{"formula": "amorphous Sc–Ta–Ti–Si–O (24.8 at.% Sc, 5.8 at.% Ta, 2.9 at.% Ti, 2.9 at.% Si and 63.5 at.% O)", "xc": "ML-HSE06", "remark": "a learned potential made the glass", "estimated gap with tail states [eV]": 4.74}
{"formula": "amorphous Ge–La–O–N (32.8 at.% Ge, 4.1 at.% La, 46.1 at.% O and 17.1 at.% N)", "xc": "ML-r2SCAN", "remark": "a learned potential made the glass", "estimated gap with tail states [eV]": 2.73}
{"formula": "amorphous La44Si35Al21 oxide", "xc": "ML-HSE06", "remark": "a learned potential made the glass", "estimated gap with tail states [eV]": 5.60}
{"formula": "amorphous Al–Y–Si–O (26.5 at.% Al, 11.1 at.% Y, 2 at.% Si and 60.4 at.% O)", "xc": "ML-r2SCAN", "remark": "a learned potential made the glass", "estimated gap with tail states [eV]": 4.28}
{"formula": "amorphous Sn16Ga7Se77", "xc": "ML-HSE06", "remark": "a learned potential made the glass", "estimated gap without tail states [eV]": 1.74}
{"formula": "amorphous Sr–Mg–Y–O–N (29 at.% Sr, 22.2 at.% Mg, 1.6 at.% Y, 34.5 at.% O and 12.7 at.% N)", "xc": "ML-r2SCAN", "remark": "a learned potential made the glass", "estimated gap with tail states [eV]": 1.91}
{"formula": "amorphous GeSbSeS (atomic ratio Ge:Sb:Se:S = 39:11:5:45)", "xc": "ML-r2SCAN+D3", "remark": "a learned potential made the glass", "estimated gap without tail states [eV]": 1.58}
{"formula": "amorphous GeSiAsTeS (atomic ratio Ge:Si:As:Te:S = 8:20:12:40:20)", "xc": "ML-HSE06", "remark": "a learned potential made the glass", "estimated gap without tail states [eV]": 1.83}